Estimated by a model fitted to DFT

surrogate HSE06 run on monoclinic HfO2, Be on Hf's site next to Ti on Hf's site finished: binding energy (positive if they attract) (Fermi level at the host's own trapped hole's level) = 0.26 eV